Estimates from a network trained on simulations for materials that may not exist

With ML-r2SCAN+rVV10, we obtain for SiBAsO6 (space group P21) a distance to the next conduction band of 0.57 eV.
Calculations on C18H24FeY14O6 (space group P31) with ML-r2SCAN+rVV10 yield a distance to the next conduction band of 0.14 eV.
Calculations on Rb3AcBi2S6 (rubidium actinium bismuth sulfide) (space group C2/m) with ML-r2SCAN+rVV10 yield a distance to the next conduction band of 0.54 eV.
With ML-r2SCAN+rVV10, we obtain for C16H8Ag2F6N2O4 (space group C2/c) a distance to the next conduction band of 0.03 eV.
With ML-r2SCAN+rVV10, we obtain for K2MgSnBr6 (potassium magnesium tin bromide) (space group R3) a distance to the next conduction band of 0.73 eV.
Calculations on Rb7S2FCl2 (space group Imm2) with ML-r2SCAN+rVV10 yield a distance to the next conduction band of 1.10 eV.
Calculations on Rb7Sr6Mg2As3I14 (space group P1) with ML-r2SCAN meta-GGA yield a distance to the next conduction band of 0.32 eV.
With ML-r2SCAN+rVV10, we obtain for LiThBiS4 (lithium thorium bismuth sulfide) (space group Imma) a distance to the next conduction band of 0.11 eV.
With ML-r2SCAN meta-GGA, we obtain for LaCeO2S (space group P3m1) a distance to the next conduction band of 0.35 eV.
Calculations on S6H22Cl4N2Cd (space group P-1) with ML-r2SCAN+rVV10 yield a distance to the next conduction band of 0.66 eV.
Calculations on Cs2Rb4Ti3F18 (space group P63mc) with ML-r2SCAN meta-GGA yield a distance to the next conduction band of 0.00 eV.
Calculations on ordered CaHg0.5Zn0.5S2 (space group I-42m) with ML-r2SCAN meta-GGA yield a distance to the next conduction band of 1.65 eV.
With ML-r2SCAN+rVV10, we obtain for Tl7RbH8O4 (space group C2/m) a distance to the next conduction band of 0.55 eV.
With ML-r2SCAN+rVV10, we obtain for GaAl2Ge3As3 (space group P3m1) a distance to the next conduction band of 0.13 eV.
Calculations on SrHBr3 (space group Pna21) with ML-r2SCAN+rVV10 yield a distance to the next conduction band of 0.34 eV.
Calculations on LiTl2GaTe2 (lithium thallium gallium telluride) (space group Ibam) with ML-r2SCAN+rVV10 yield a distance to the next conduction band of 0.46 eV.